Surrogate-model predictions

[ML-estimated DFT-HSE06] zinc blende ZnS, Ge_Zn-Si_Zn associate (remark: shallow levels aren't counted): (0/2+) charge transition level below the CBM = 0.95 eV
[surrogate DFT-HSE06] HfZrO4 (space group Pc), Ag on Zr's site next to Se on O's site, an ordered alloy (remark: shallow levels aren't counted): (1−/1+) charge transition level below the CBM = 3.51 eV
[estimated DFT-HSE06] ferroelectric orthorhombic HfO2, Na_Hf-H_i associate (remark: shallow levels aren't counted): (4−/2−) charge transition level below the CBM = 1.49 eV